## Pd₄Se (P4̄2₁c, no. 114)
ML-DFT-r2SCAN results
average linear thermal expansion coefficient at 300 K: 14.5 ppm/K